1. triclinic InGa(BF4)F2 in P-1, no. 2: ML-r2SCAN+U effective mass of a hole (m*h) 2.49 m_e
2. Tl2Mo2TeO9 in P21/c: ML-r2SCAN+D4 static k value 21.9